Surrogate-model predictions for known or invented materials (not simulated directly)

R-3m PtCoO2(0001) on R3m InSe(0001); ML-r2SCAN+rVV10 with HSE06 band edges (remark: this method failed a lab check); barrier height Φ_Bn: 0.3 eV
P6/mmm SrAg5(10-10) on P63mc CdS(10-10); ML-r2SCAN+rVV10 with HSE06 band edges (remark: this method failed a lab check); barrier height Φ_Bn: 0.1 eV
Ni3S2(01-12) contact to Li2AgSb(110); ML-r2SCAN+rVV10 with HSE06 band edges (remark: this method failed a lab check); barrier height Φ_Bn: 1.0 eV
P6/mmm CoSn(10-10) on F-43m GaSb(110), fit 2; ML-r2SCAN+rVV10 with HSE06 band edges (remark: this method failed a lab check); barrier height Φ_Bn: 0.5 eV